Machine-learning estimates, not calculations

monoclinic HfO2 (P21/c), La on Hf's site next to interstitial Co by ML-HSE -> E_bind for (La_Hf–Co_i)⁻ formed from La_Hf⁻ + Co_i⁰ (positive if bound) 0.33 eV
bixbyite In2O3, Ag_In–Nb_In by surrogate HSE -> E_bind for Fermi level in the middle of the gap (positive if bound) 1.7 eV
zincblende Si0.5Ge0.5, pair made of germanium-site vanadium and a carbon interstitial defect, ordered arrangement of the alloy atoms by surrogate HSE -> E_bind for (vanadium_Ge–C_i)⁻ formed from vanadium_Ge⁻ + C_i⁰ (positive if bound) 1.09 eV
2H-WS2 (P6_3/mmc), pair made of a nickel interstitial defect and a vanadium interstitial defect by estimated HSE -> E_bind for (Ni_i–vanadium_i)⁻ formed from Ni_i⁰ + vanadium_i⁻ (positive if bound) 0.43 eV
alpha-quartz GeO2, Ti_Ge–H_i by ML-estimated HSE -> E_bind for (Ti_Ge–H_i)⁺ formed from Ti_Ge⁰ + H_i⁺ (positive if bound) 0.15 eV
GaN, Mo_Ga–Si_Ga by surrogate HSE -> E_bind for (Mo_Ga–Si_Ga)²⁺ formed from Mo_Ga⁺ + Si_Ga⁺ (positive if bound) -0.36 eV
monoclinic ZrO2 (P21/c), Hf on Zr's site next to W on Zr's site by ML-predicted HSE -> E_bind for (Hf_Zr–W_Zr)⁰ formed from Hf_Zr⁰ + W_Zr⁰ (positive if bound) 0.02 eV
2H-MoS2 (P6_3/mmc), Hf_Mo–N_S by ML-HSE -> E_bind for (Hf_Mo–N_S)⁰ formed from Hf_Mo⁰ + N_S⁰ (positive if bound) 0.48 eV
InGaZnO4 (P2/m), Li_In–P_O, ordered arrangement of the alloy atoms by ML-estimated HSE -> E_bind for (Li_In–P_O)³⁺ formed from Li_In²⁻ + P_O⁵⁺ (positive if bound) 4.49 eV
β-Ga2O3, Na_Ga–Si_Ga by surrogate HSE -> E_bind for (Na_Ga–Si_Ga)⁻ formed from Na_Ga²⁻ + Si_Ga⁺ (positive if bound) 0.99 eV
Si, Fe_i–Li_i by surrogate HSE -> E_bind for (Fe_i–Li_i)⁺ formed from Fe_i⁰ + Li_i⁺ (positive if bound) 0.17 eV
Ge, As_Ge–Te_Ge by surrogate HSE -> E_bind for (As_Ge–Te_Ge)²⁺ formed from As_Ge⁺ + Te_Ge²⁺ + e⁻ (positive if bound) -0.25 eV